Machine-learning estimates, not calculations

With ML-predicted r2SCAN+rVV10, we obtain for Pm-3m Ti3InN(111) on Fm-3m Al(110) a work of separation of 2.93 J/m².
With ML-predicted r2SCAN+rVV10, we obtain for YbSi2(10-11) (P6/mmm) on top of HfSi(210) (Pnma) a work of separation of 1.81 J/m².
Calculations on Si3Ge(110) (P-4m2) [diamond structure (100)] on top of ZrSe3(001) (P2_1/m) with ML-predicted r2SCAN+rVV10 yield a work of separation of 0.39 J/m².
With ML-predicted r2SCAN+rVV10, we obtain for P63/mmc Os(10-10) on Fddd TiGe2(111) a work of separation of 4.08 J/m².
Calculations on Pmn21 TaIrTe4(001) on Pm-3m YB6(110) with ML-predicted r2SCAN+rVV10 yield a work of separation of 0.79 J/m².
Calculations on In(101) (I4/mmm) on top of Mg4Nb2O9(0001) (P-3c1) with ML-predicted r2SCAN+rVV10 (remark: this method failed a lab check: work of separation) yield a work of separation of 0.61 J/m².
With ML-predicted r2SCAN+rVV10, we obtain for Pm-3m NdCd(100) on Pm-3m VIr3(111) a work of separation of 3.78 J/m².
Calculations on Mo(100) (Im-3m) on top of TeO3(01-12) (R-3c) with ML-predicted r2SCAN+rVV10 (remark: this method failed a lab check: work of separation) yield a work of separation of 6.14 J/m².
With ML-predicted r2SCAN+rVV10, we obtain for P63/mmc Mg(10-10) on Pnma TiSi(210) a work of separation of 1.89 J/m².
Calculations on Mo5Si3(110) (I4/mcm) on top of CaNb2O4(011) (Pbcm) with ML-predicted r2SCAN+rVV10 (remark: this method failed a lab check: work of separation) yield a work of separation of 2.63 J/m².
Calculations on PdGe(011) (Pnma) on top of Fe(110) (Im-3m) with ML-predicted r2SCAN+rVV10 yield a work of separation of 2.89 J/m².
With ML-predicted r2SCAN+rVV10, we obtain for Cmcm HfTe5(010) on Fm-3m Rh(100) a work of separation of 1.85 J/m².
Calculations on LiF(110) (rock salt structure) covered by W(110) with ML-predicted r2SCAN+rVV10 (remark: this method failed a lab check: a work of adhesion's change between two substrates) yield a work of separation of 0.69 J/m².
Calculations on R-3m NaRhO2(10-14) on Fm-3m NaI(110) with ML-predicted r2SCAN+rVV10 yield a work of separation of 0.61 J/m².
With ML-predicted r2SCAN+rVV10, we obtain for MoP(10-10) (P-6m2) on top of Rh(100) (Fm-3m) a work of separation of 4.77 J/m².
Calculations on HgCdTe2(112) (P-4m2) [zincblende (110)] on top of Li3Sb(110) (Fm-3m) with ML-predicted r2SCAN+rVV10 yield a work of separation of 1.16 J/m².
With ML-predicted r2SCAN+rVV10, we obtain for ThNi2(10-10) (P6/mmm) on top of ZrRh3(100) (Pm-3m) a work of separation of 5.13 J/m².
With ML-predicted r2SCAN+rVV10, we obtain for ZrB12(111) (Fm-3m) on top of YbHg(111) (Pm-3m) a work of separation of 3 J/m².
Calculations on BN(110) (F-43m) on top of Zn2SnO4(100) (Imma) [spinel (110)] with ML-predicted r2SCAN+rVV10 yield a work of separation of 1.86 J/m².